Sr(001) on top of α-cristobalite-type SiO2(101) by ML-r²SCAN+rVV10 with HSE06 band edges => electron barrier height 1.75 eV
HfTiSe4 in bilayer form by ML-r²SCAN+rVV10 (remark: this method failed a lab check) => work of separation 0.306 J m-2
a-Fe72Co7B21 (at.%) by ML-DFT-r2SCAN (remark: a learned potential made the glass) => formation energy 0.02 eV per atom
(001)-oriented Ag2Al2Co10TiW surface in P4/mmm by ML-DFT-r2SCAN => γ_surf 1.06 J m-2
InGaAs (In content 68.75%)/AlGaSb (Al content 62.5%) heterojunction on InAs(001) by ML-HSE06 + SOC (remark: this method failed a lab check) => conduction-band offset (second layer minus the first layer) 1.34 eV
YRhBAs in Pnma by ML-DFT-r2SCAN => predicted band-gap energy 0.00 eV
FLaTe in Pnma by ML-DFT-HSE06 => predicted band-gap energy 2.06 eV
non-crystalline Si0.82Al0.18O0.39N1.01 by ML-r²SCAN with HSE06's shift (remark: a learned potential made the glass; this method failed a lab check) => predicted Tauc gap 4.88 eV
(100)-oriented cubic hafnium pyrovanadate surface in Pa-3, from the bulk band edges by ML-DFT-HSE06 => ionization potential (IP) 10.15 eV
Ba4HfS6 in R-3c by ML-DFT-r2SCAN => average lattice thermal conductivity κ_L at 300 K without isotope scattering (Boltzmann transport equation, r2SCAN) 1.58 W/(m·K)
YB2 on GaSb(110) by ML-r²SCAN with HSE06 band edges (remark: this method failed a lab check) => electron barrier height 0.36 eV
SrSn0.75Ge0.25O3/LaScO3 on BiScO3(001) by an ML model of a dielectric-dependent hybrid + SOC (remark: this method failed a lab check) => conduction-band offset (second layer minus the first layer) 2.86 eV